Machine-learning estimates, not calculations

monoclinic HfO2, interstitial H paired with an extra, interstitial Mn atom by ML-estimated HSE06 (remark: shallow levels aren't counted) => transition level for +5/+4 relative to the VBM 1.22 eV
Ru, Cr_Ru with a neighbouring V_Ru, hcp by estimated r2SCAN => energy barrier for diffusion (excluding formation) 2.12 eV
beta-Ga2O3 (C2/m), Al on Ga's site next to interstitial C by surrogate HSE06 (remark: shallow levels aren't counted) => ε(+2/+1) referenced to the valence band edge 2.39 eV
silicon, Co_i defect with one Te atom in place of a host Si atom as its nearest neighbour by surrogate HSE06 (remark: shallow levels aren't counted) => ε(+1/0) referenced to the valence band edge 1.1 eV
c-In2O3, Cr_i interstitial beside Be on the In site by ML-HSE06 (remark: shallow levels aren't counted) => thermodynamic charge transition level (+2/+1) from the valence band 1.86 eV
wurtzite GaN (P63mc), S on N's site next to Se on N's site by ML-predicted HSE06 => association energy for S_N(+1) + Se_N(+1) → S_N–Se_N(+2) -0.46 eV
α-Al2O3, Fe on Al's site next to La on Al's site by surrogate HSE06 (remark: shallow levels aren't counted) => +2/+1 thermodynamic level below the CBM 7.52 eV
rutile SnO2 (P42/mnm), C at an O site next to N in place of one O atom by ML-predicted HSE06 => energy lowering upon pairing, C_O(+5) + N_O(0) → C_O–N_O(+5) 3.01 eV